| Crystal | Symmetry | Functional | Result |
|---|---|---|---|
| Fe8Si2Ir3 | Pmmn | ML-r²SCAN | plasma frequency 3.37 eV |
| Bi2Si3O9 | P-1 | ML-r²SCAN | heat of formation -2.43 eV/atom |
| V6MoRu | P4/mmm | ML-r²SCAN | estimated band gap 0.00 eV |
| MgIn3Ge6Pt5 | P4/mmm | ML-r²SCAN | heat of formation -0.40 eV/atom |